This document contains no calculations or measurements, only machine-learned estimates of what each named method would give. Some random noise has been added.

Estimated interface segregation energy (referenced to the dopant inside the semiconductor, negative if the best interface site attracts it) for the LaGe (relaxed from COD 7222537)/SiGe(001) interface with substitutional S on the Si site (remark: an idealized interface) (surrogate r2SCAN): about -2.1 eV.
According to surrogate HSE06, the capture energy (drop in energy on adding one neutral interstitial to the neutral cluster) for one Zr atom in an interstitial position held at a complex of one vacancy and two Al on adjoining lattice sites in Ge (Fd-3m) equals about 2.6 eV.
For a system consisting of B-ended CuAl2-type W2B(001) covered first with 1/2 ML of F and then with Ag(111) (remark: this method has passed no lab check, and failed one on pairs that react), the surrogate r2SCAN+rVV10 interfacial work of separation is about 1.1 J/m2.
According to surrogate HSE06, the interstitial binding energy (relative to the existing neutral cluster and a distant neutral interstitial, positive if bound) for the F_i defect held at the vacancy-centred Se2V cluster in germanium equals 2.3 eV.
With the surrogate HSE06 functional, the neutral complex binding energy for Pd substituting for Sn in the first coordination shell of Re on the Sn sublattice in litharge-type SnO works out to about 1.1 eV.
Going by surrogate r2SCAN, the work of adhesion (energy per area to part the interface into relaxed surfaces, leaving the impurity where the energy is lower) for Al-ended Ti2AlC(0001) (211 MAX structure) covered first with 3.1e14 H atoms per square centimetre and then with Ca(111) (remark: not checked against measurements) should be about 1.7 J/m2.
For the Co(0001)/fluorite-type CaF2(111) interface with C at a dose of 5.2e14 cm^-2 (remark: this method failed a lab check: a work of adhesion's change between two substrates), the separation energy per unit area (after relaxation, impurity kept on the side that minimizes the energy) at the surrogate r2SCAN+rVV10 level of theory is 0.38 J/m².
Here the best-site segregation energy (interface minus semiconductor interior) for the Ag interstitial at the buried interface of LaH2-covered Si(111) (remark: an idealized interface) is given by surrogate r2SCAN as -0.5 eV.
For SiGe with an extra Sc atom between lattice sites sitting right next to one Li atom in an interstitial position, surrogate HSE06 gives the pair binding strength (energy by which the neutral pair lies below its separate neutral constituents) as about 0.7 eV.
The short answer is that the surrogate HSE06 defect-pair binding energy for a defect pair in SiGe with a single Cd atom replacing Si next to one Au atom in an interstitial position (remark: all defects neutral) is 1.2 eV.
The surrogate HSE06 number for the binding energy (neutral pair relative to its separate neutral parts, positive if bound) of the nearest-neighbour configuration of a vacant lattice site and an interstitial Fe atom in Ge is 3.5 eV.
In this work, the relaxed work of adhesion for the Cu(111)/TiSi-ended Mn5Si3-type Ti5Si3(0001) boundary decorated with 4.2 S atoms per square nanometre (remark: not checked against measurements) at the surrogate r2SCAN level is 1.16 J/m².
Modelling S on the Ge sublattice paired with substitutional Hf on the Si site at nearest-neighbour distance in SiGe (F-43m) with surrogate HSE06, one finds that the neutral binding energy (referenced to the two isolated neutral defects, positive if pairing is favoured) is 1.6 eV.
In the surrogate r2SCAN+rVV10 description of the Nb(110)/Zr-ended CaZrO3(010) (orthorhombic perovskite structure) interface after the addition of a sheet density of 7.8e14 P atoms per cm² (remark: this method failed a lab check: a work of adhesion's change between two substrates), the work of separation (relaxed, with the impurity staying on whichever surface gives the lower energy) is about 0.9 J/m2.
For the 1NN complex of Ta on the Hf sublattice with the Li interstitial in polar orthorhombic HfO2, the surrogate HSE06 neutral-pair binding energy (positive when the pair is more stable than its separate neutral parts) is 1.3 eV.
At the surrogate HSE06 level, the defect-defect binding energy for Si on the O sublattice next to the F-on-O substitution in TiO2 (I41/amd) (remark: all defects neutral) is 1.0 eV.
When a single Se vacancy with N on the Se sublattice as its nearest neighbour in ZnSe is treated with surrogate HSE06, the pair binding strength (energy by which the neutral pair lies below its separate neutral constituents) is 2.36 eV.
The surrogate r2SCAN functional places the dopant segregation energy (positive if the dopant prefers the semiconductor interior to every interface site) for B on a host lattice site at the interface of Ge(001) with an overlayer of PdGe (remark: an idealized interface) at -0.4 eV.
